Values estimated by a neural network (not calculations).

bilayer V2NiSe4 by ML-r2SCAN+rVV10 (remark: this method failed a lab check) → energy per unit area required to separate the layers 0.375 J m⁻²
bilayer TlSe by ML-r2SCAN+rVV10 (remark: this method failed a lab check) → energy per unit area required to separate the layers 0.350 J m⁻²
bilayer CrAgP2Te6 by ML-r2SCAN+rVV10 (remark: this method failed a lab check) → energy per unit area required to separate the layers 0.292 J m⁻²
bilayer CuAlP2Se6 by ML-r2SCAN+rVV10 (remark: this method failed a lab check) → energy per unit area required to separate the layers 0.270 J m⁻²
bilayer YAgP2Se6 by ML-r2SCAN+rVV10 (remark: this method failed a lab check) → energy per unit area required to separate the layers 0.249 J m⁻²
1T-GeS2 homobilayer by ML-r2SCAN+rVV10 (remark: this method failed a lab check) → energy per unit area required to separate the layers 0.243 J m⁻²
bilayer WCdTeO6 by ML-r2SCAN+rVV10 (remark: this method failed a lab check) → energy per unit area required to separate the layers 0.555 J m⁻²
bilayer GeTeO3(H2O) by ML-r2SCAN+rVV10 (remark: this method failed a lab check) → energy per unit area required to separate the layers 0.376 J m⁻²
bilayer GeSb2Te4 by ML-r2SCAN+rVV10 (remark: this method failed a lab check) → energy per unit area required to separate the layers 0.328 J m⁻²
bilayer WCu2Te4 by ML-r2SCAN+rVV10 (remark: this method failed a lab check) → energy per unit area required to separate the layers 0.338 J m⁻²
bilayer Sb2PtS6 by ML-r2SCAN+rVV10 (remark: this method failed a lab check) → energy per unit area required to separate the layers 0.296 J m⁻²
bilayer ScOCl by ML-r2SCAN+rVV10 (remark: this method failed a lab check) → energy per unit area required to separate the layers 0.209 J m⁻²
bilayer Zr2PTe2 by ML-r2SCAN+rVV10 (remark: this method failed a lab check) → energy per unit area required to separate the layers 0.361 J m⁻²
bilayer Nb3WSe8 by ML-r2SCAN+rVV10 (remark: this method failed a lab check) → energy per unit area required to separate the layers 0.371 J m⁻²
bilayer Pd(OH)2 by ML-r2SCAN+rVV10 (remark: this method failed a lab check) → energy per unit area required to separate the layers 0.729 J m⁻²
bilayer Zr3OCl7 by ML-r2SCAN+rVV10 (remark: this method failed a lab check) → energy per unit area required to separate the layers 0.210 J m⁻²